# A fitted model's guesses for known or invented materials

compound  symmetry  case  method  WF [eV]
Y2Mg7NbPd8  P1  (2-21) surface  ML-r2SCAN  3.8
Pt<sub>3</sub>Co<sub>3</sub>CS<sub>5</sub> (110)  P-43n  -  ML-PBEsol  5.3
TeSi2  P6/mmm  (10-12) surface  ML-r2SCAN  4.5
PdAu5  C2/m  (101) surface  ML-r2SCAN  5.2